formula  symmetry  case  method  remark  result
ZrNi2Si2/zinc oxide (10-10) contact  -  -  ML-r²SCAN with HSE06 band edges  this method failed a lab check  electron barrier -0.3 eV
Hf3Sc2Ti14Ag3N11  Pc  Va_N migration, path: the easiest  ML-r²SCAN on a learned potential's paths  -  migration barrier 2.8 eV
aluminum titanium silicon calcium oxynitride glass (Ti/(Al+Ti+Si+Ca) = 0.23, Si/(Al+Ti+Si+Ca) = 0.14, Ca/(Al+Ti+Si+Ca) = 0.11, N/(N+O) = 0.39)  -  -  ML-r²SCAN with HSE06's shift  a learned potential made the glass; this method failed a lab check  estimated Tauc gap 3.7 eV
Ba3CoRu2O9  P-3m1  -  ML-r²SCAN+U  -  mean electron effective mass 5 m_e
silicon titanium oxynitride glass (Ti/(Si+Ti) = 0.46, N/(N+O) = 0.29)  -  -  an ML model of a learned potential  -  density 3.3 g/cm³
In0.875Al0.125P/In0.625Al0.125Ga0.25As on InAs(001)  -  -  ML-HSE06+SOC  this method failed a lab check  electron barrier from the first layer into the second -0.4 eV
SiB6Te2Se5S6  P21/m  -  ML-G0W0 with spin-orbit coupling  -  estimated band gap 2.0 eV
Cs6PbSe4  P6_3mc  -  ML-r²SCAN and r²SCAN+rVV10  -  electronic permittivity 4.0
YHfSn4GeNbO16  P-42m  -  ML-DFT-r2SCAN  -  formation energy -2.4 eV/atom
Mn9Al2Si2H8C6O32  P1  O vacancy  ML-DD-RSH-CAM  further charges may be stable  transition level above valence band (+1/0) 3.2 eV
aluminum antimonide/Al0.4375In0.5625Sb interface, (001) orientation, at the in-plane lattice constant of Al0.9375Ga0.0625Sb  -  -  ML-HSE06+SOC  this method failed a lab check  hole barrier from the first layer into the second -0.4 eV
Y2FePt3Si4  P-4m2  -  ML-DFT-r2SCAN  -  plasma frequency 2.8 eV
Zn0.44Sn0.43Te0.13O1.56 glass  -  -  ML-DFT-r2SCAN  a learned potential made the glass  static dielectric constant 15
Sr2RhTaO6  Pmma  -  ML-DFT-r2SCAN  -  hole mass 2.6 m_e
I-4 Cu2ZnGeTe4(001) on R3m InSe(0001)  -  -  ML-r²SCAN+rVV10 with HSE06 band edges  -  valence offset (film less substrate) 0.9 eV
TlAlP2S7  C2  -  ML-DFT-r2SCAN  -  electronic permittivity by r2SCAN 5.4
crystalline Hf3TaC4–a-ZrO2 interface  -  -  ML-DFT-r2SCAN  a learned potential made the glass  unrelaxed work of separation 2.2 J/m²
Sc3YIn3  C2/m  -  ML-DFT-r2SCAN  -  plasma frequency 1.9 eV
CaReO4  Cmcm  Ca_Re + Re_Ca antisite pair, charge: 0  ML-DFT-r2SCAN  -  energy to exchange two nearby atoms 4.5 eV
NiMnV2O7  C2  -  ML-r²SCAN+U  -  estimated band gap 1.7 eV
ZnAgB9O15  R3c  -  ML-DFT-r2SCAN  -  mean electron effective mass 0.7 m_e
GaP0.375Sb0.625/Hg0.125Mg0.875S on GaAs(001)  -  -  ML-HSE06+SOC  this method failed a lab check  electron barrier from the first layer into the second -0.2 eV
amorphous La0.6Tm0.4O0.91N0.39 on GaN  -  -  ML-r²SCAN with hybrid band edges  a learned potential made the glass; this method failed a lab check; 4f levels left out  electron barrier 0.8 eV
Cs2BaV4O12  P4/nbm  -  ML-DFT-r2SCAN  without LO-TO splitting  highest zone-center phonon frequency 994 cm-1